Surrogate-model predictions

ML-HSE06 run on α-Al2O3, substitutional As on the Al site as a nearest neighbour of Br at a site normally held by O finished: binding energy associated with As_Al(0) + Br_O(+1) → As_Al–Br_O(+1) = 0.61 eV
surrogate HSE06 run on zinc-blende AlAs, nearest-neighbour pair of the Ta-on-Al substitution and the Te-on-As substitution finished: binding energy with pair and constituents neutral = 0.37 eV
surrogate HSE06 run on bulk 2H-MoS2, Li_Mo-Mn_Mo pair (remark: shallow levels aren't counted) finished: transition level below conduction band (-1/-2) = 0.75 eV
surrogate HSE06 run on HfO2 (Pca21), vacancy left by a missing O atom adjacent to interstitial Ni finished: binding energy for v_O(-1) + Ni_i(0) → v_O–Ni_i(-1) = 1.31 eV
estimated HSE06 run on β-Ga2O3, Mo on Ga's site next to Re on Ga's site finished: neutral-state association energy = 0.25 eV
ML-HSE06 run on BN (F-43m), Ag_B-Be_B complex (remark: shallow levels aren't counted) finished: thermodynamic charge transition level (-2/-3) from the valence band = 3.66 eV
ML-estimated HSE06 run on germanium, Zn on the Ge sublattice adjacent to Li at a site normally held by Ge finished: fixed-charge binding energy for Li_Ge(-1) + Zn_Ge(-2) + h⁺ → Li_Ge–Zn_Ge(-2) = 0.58 eV
ML-predicted HSE06 run on rock-salt MgO, substitutional Ga on the Mg sublattice beside As in place of one O atom finished: binding energy (positive if they attract) (As_O(+3) + Ga_Mg(+1) → As_O–Ga_Mg(+4)) = -0.68 eV
estimated HSE06 run on Si3N4, interstitial Al with charge -1, β-phase finished: migration enthalpy = 0.48 eV
estimated HSE06 run on monoclinic ZrO2, one Sr atom in place of a host Zr atom and an interstitial O atom side by side finished: binding energy associated with Sr_Zr(0) + O_i(0) → Sr_Zr–O_i(0) = 1.5 eV
ML-estimated HSE06 run on α-quartz SiO2, Ga on Si's site next to Y on Si's site (remark: shallow levels aren't counted) finished: energy of the -1/-2 transition above the valence band top = 3.7 eV
ML-estimated HSE06 run on wurtzite GaN, Ti on Ga's site next to Zr on Ga's site (remark: shallow levels aren't counted) finished: +2/+1 level relative to the VBM = 2.33 eV
ML-estimated HSE06 run on wurtzite BeO (P63mc), interstitial Cr paired with a F atom at an interstitial site finished: binding energy (positive if they attract) (Fermi level at mid-gap) = 1.43 eV
estimated HSE06 run on 4H-SiC, Br_C-C_i pair finished: binding energy (positive if they attract) (Br_C(+3) + C_i(0) → Br_C–C_i(+3)) = -0.11 eV
surrogate HSE06 run on HfZrO4 (Pc), B substituting for Hf next to a Lu_Hf substitution, an ordered alloy finished: binding energy for B_Hf(-1) + Lu_Hf(-1) → B_Hf–Lu_Hf(-2) = 0.11 eV
ML-estimated HSE06 run on wurtzite ZnO, B replacing a Zn atom paired with a Zn atom at an interstitial site finished: binding energy (positive if they attract) (Fermi level at mid-gap) = -0.15 eV
ML-HSE06 run on ZB InP, Cr_i interstitial paired with a Cu_i interstitial (remark: shallow levels aren't counted) finished: charge transition level (+2/+1) below the conduction band minimum = 0.66 eV
estimated HSE06 run on hafnon, HfSiO4, Be at a Si site next to a C atom occupying a Hf site finished: binding energy (positive if they attract) (Be_Si(+1) + C_Hf(+1) → Be_Si–C_Hf(+2)) = 1.55 eV
surrogate HSE06 run on alpha-quartz GeO2 (P3121), Ta occupying one Ge site immediately neighbouring the Be-on-Ge substitution finished: binding energy (positive if they attract) (between neutral defects) = 4.02 eV
ML-estimated HSE06 run on cubic CaF2, As on Ca's site next to interstitial N finished: energy released by the reaction As_Ca(+2) + N_i(+2) → As_Ca–N_i(+4) = -0.43 eV
ML-estimated r2SCAN run on BAs (F-43m), vacancy-assisted Ge on B sites (with V_B), q = 0, zinc-blende finished: migration barrier = 3.62 eV
surrogate HSE06 run on rhombohedral perovskite LaAlO3, nearest-neighbor pair of a Ge_La substitution and substitutional Ge on the Al sublattice finished: binding energy of the pair in charge state 0 = 0.24 eV
ML-DFT-HSE06 run on diamond cubic Si (Fd-3m), Mg on Si's site next to interstitial vanadium (V, which isn't a vacancy) (remark: shallow levels aren't counted) finished: (−1/0) level relative to the valence band maximum = 1.12 eV
ML-predicted HSE06 run on orthorhombic Si2N2O, N-on-O substitution directly beside substitutional S on the N site finished: complex binding energy for total charge -2 = -0.3 eV